Estimates, from a fitted model

Q: What is the ML-estimated enthalpy of formation of As₂Ca₂Mg?
A: -1.19 eV/atom.
Q: What is the ML-estimated enthalpy of formation of CdReO₄?
A: -1.47 eV/atom.
Q: What is the ML-estimated enthalpy of formation of CaHSF?
A: -2.25 eV/atom.
Q: What is the ML-estimated enthalpy of formation of Co₂WAl [Fm3̄m]?
A: -0.21 eV/atom.